| compound | symmetry | method | remark | maximum local moment m_max [μB] |
|---|---|---|---|---|
| Cu2YAs2O4Te2 | C2/m | ML-r2SCAN+U+rVV10 | - | 0.267 |
| SbGd2Se6 | Immm | ML-r²SCAN | - | 7.2 |
| TmCoSb | F-43m | ML-PBEsol | 4f moments left out | 0.48 |
| Cr2GeOSe4 | P-1 | ML-r2SCAN+rVV10 | - | 2.96 |